Machine-learning estimates, not calculations

P63/mmc Be(0001) on I4/mcm Fe2B(211); ML-estimated r2SCAN+rVV10; ideal work of separation: 4.45 J/m^2